Calculated results with some random noise added

When one Nb atom in place of a host Zr atom next to the Si_Zr substitutional defect in monoclinic ZrO2 is calculated with approximate HSE06, the charge transition level (0/-1) below the conduction band minimum is 0.7 eV. When the first-neighbour pair formed by the C interstitial and Ge on the C sublattice in cubic diamond (C) is calculated with approximate HSE06, the transition level above valence band (+1/0) is 0.87 eV.